Predictions of a model fitted to DFT (not first-principles results).

Bi2BrO4Rh (P4/mmm), bromine vacancy (V_{Br}) | ML-DFT-HSE06 (remark: further charges may be stable) | transition level ε(+/0) measured from the VBM 1.50 eV
P4/nmm PrSF(001) on Fm-3m CaO(100) | ML-r2SCAN+rVV10 with HSE06 band edges (remark: 4f levels left out) | valence-band offset (film minus the substrate) -1.04 eV
Nb6Cr3Ga3Ge2 (Cm) | ML-DFT-r2SCAN (remark: without LO-TO splitting) | highest-frequency Γ mode without LO–TO splitting 306 cm-1
AlNa4S7Si (C2), (001) slab | ML-DFT-r2SCAN | surface energy γ 0.27 J/m^2
In33N31 (P3m1) | ML-DFT-r2SCAN | estimated band gap 0.00 eV
amorphous Co–Ga–B–P alloy (42 at.% Co, 31 at.% Ga, 23 at.% B and 4 at.% P) | ML-DFT-r2SCAN (remark: a learned potential made the glass; the modulus is about 15% above a fully relaxed glass's) | elastic modulus 147 GPa
a-Y–Se (17 at.% Y and 83 at.% Se) | ML-r2SCAN+rVV10 (remark: a learned potential made the glass) | dens. 4.59 g/cm³
two-layer TaOsS4 slab | ML-r2SCAN+rVV10 (remark: this method failed a lab check) | separation work 0.362 J/m^2
Ba7Ca9O21 (R-3c) | ML-DFT-HSE06 | high-frequency dielectric constant ε∞ 3.43
Al3Ge4Ho2 (Cmce) | ML-r2SCAN, quasi-harmonic to first order | r²SCAN orientation-averaged coefficient of linear thermal expansion at 300 K 14.2 10⁻⁶/K
K2UTe2O10 (C2/m), (001) surface, from the bulk band edges | ML-DFT-HSE06 | E_vac − E_VBM 6.71 eV
AuCa2Sc15Ta5 (Pmmm) | ML-DFT-r2SCAN | estimated band gap 0.00 eV
Er on ZnO(000-1) | ML-r2SCAN with HSE06 band edges (remark: this method failed a lab check; 4f levels left out) | Schottky barrier to the conduction band -0.10 eV
AlAs1−xPx (x = 0.4375)–Al0.0625Ga0.9375As0.5625P0.4375 heterointerface grown on GaAs(001) | ML-HSE06 + SOC (remark: this method failed a lab check) | valence-band offset (first layer minus the second layer) -0.56 eV
CIrSr2 (Immm), (100) slab | ML-DFT-r2SCAN | E_vac − EF 2.66 eV
a-Ge–Se (41 at.% Ge and 59 at.% Se) | an ML model of a learned potential | dens. 4.43 g/cm³
CrNaTe2 (P6_3/mmc) | ML-r2SCAN+rVV10 | isotope-pure κph at T = 300 K, averaged over directions (BTE, r2SCAN) 3.8 W/mK
Te (10-10)/AgInS2 (110) interface | ML-r2SCAN+rVV10 with HSE06 band edges | valence-band offset (film minus the substrate) 1.01 eV
CdFe2Te4 (Pc) | ML-DFT-HSE06 | estimated band gap 1.30 eV
GaIn2Sc9 (P4/mmm) | ML-DFT-r2SCAN | unscreened plasma frequency 2.52 eV
LiLa2SbO6 (P21/c) | ML-GW (G0W0@r2SCAN) | estimated band gap 6.73 eV
amorphous Sn50Hf41Ge9 oxide | ML-r2SCAN+rVV10 (remark: a learned potential made the glass) | energy of formation from the elements -2.52 eV/atom
UPaIn3PbSe6 (Immm), temperature: 300 | ML-r2SCAN+rVV10 | isotope-pure κph at T = 300 K, averaged over directions (BTE, r2SCAN) 0.70 W/mK
Ag5InF8 (C2/m) | ML-DFT-HSE06 | high-frequency dielectric constant ε∞ 2.85
largely disordered NiMo on amorphous ZrO2 with 4.5 O/nm² between them | ML-DFT-r2SCAN (remark: a learned potential made the glass; this method failed a lab check) | gate electrode EWF 4.44 eV
a-SiCN (atomic ratio Si:C:N = 43:9:48, 3.084 g/cc) | ML-DFT-r2SCAN (remark: a learned potential made the glass) | static dielectric constant 9.4
film of GaP (100) on ferroelectric orthorhombic HfO2 (100) | ML-r2SCAN+rVV10 (remark: this method failed a lab check) | interface separation energy 1.07 J/m^2
amorphous Ge42Sb7Te41Se10 | ML-r2SCAN+D3 (remark: a learned potential made the glass) | estimated E_gap (excl. tail states) 1.01 eV
P63/mmc Ti(10-11) on Pm-3m Ca3BiN(110) | ML-r2SCAN+rVV10 with HSE06 band edges (remark: this method failed a lab check) | Schottky barrier to the conduction band 0.34 eV
AgBa3Cu5Li (P2_1/m), (001) slab | ML-DFT-r2SCAN | E_vac − EF 2.33 eV
La2Se4Zn (Pnnm) | ML-DFT-HSE06 | estimated band gap 1.88 eV
a-ZnSnHfZrOx (Zn:Sn:Hf:Zr = 48:19:18:15) | ML-r2SCAN+rVV10 (remark: a learned potential made the glass) | energy of formation from the elements -2.43 eV/atom